Estimates, from a fitted model

Columns: ML-estimated a lattice parameter [nm]; ML-estimated bulk modulus [GPa]; ML-estimated elastic modulus E [GPa]; ML-estimated Debye θ [kelvin]; ML-estimated highest optical phonon frequency [wavenumbers]
Ni3GaC2 (#194) is 0.3554 167 176 399 758
VTmCo10 (#191) is 0.748 168 186 380 332
LiTiBiO4 (#82) is 0.701 66 100 367 832